trigonal HfPd2Pt6 (space group P-31m, No. 162) | ML-r²SCAN | predicted band gap: 0.0 eV
ScP deposited on ZnO(000-1) | ML-r2SCAN with HSE06 band edges (remark: this method failed a lab check) | n-type Schottky barrier height: 0.2 eV
amorphous Al14.2Ta11.8Ge7.8O66.3 | ML-r²SCAN (remark: a learned potential made the glass) | predicted Eg (with band tails): 3.8 eV
Mo6Ni6C (space group Fd-3m), (331) surface | ML-RPBE | N adsorption energy (RPBE): -1.4 eV
MgZn2PHN4 (space group C2/m), temperature: 300 | ML-r²SCAN | isotopically pure average lattice thermal conductivity at 300 K (r2SCAN, BTE): 12 W m⁻¹ K⁻¹
Ag(110) on SrTiO3(100) | ML-r2SCAN+rVV10 with HSE06 band edges (remark: this method failed a lab check) | n-type Schottky barrier height: 0.2 eV
tetragonal GaSnBi2 (space group I-42d, No. 122) | ML-r2SCAN+rVV10 | predicted band gap: 0.0 eV
Ag(001) in contact with Zr-ended Zr2SnC(0001) (211 MAX type) | ML-r2SCAN+rVV10 (remark: this method failed a lab check) | work of separation (WoS): 3.1 J m⁻²
Cs2SrSnO4 (space group I-4), (101) surface | ML-r²SCAN | ionization potential: 3.4 eV
orthorhombic lithium triniobate (space group C222, No. 21), interstitial lithium (Li_i) diffusion, ion charge: 1, path: the easiest | ML-r2SCAN on a learned potential's paths | migration energy: 0.7 eV
amorphous Si52Al31K17 oxide | ML-r2SCAN+rVV10 (remark: a learned potential made the glass) | formation energy: -3.0 eV atom⁻¹
tetragonal LiGeBO4 (space group I-4, No. 82), nitrogen on the oxygen site (NO), optimal growth conditions for forming the defect | ML-r2SCAN with HSE06 band edges (remark: further charges may be stable) | defect formation energy at mid-gap: 2.9 eV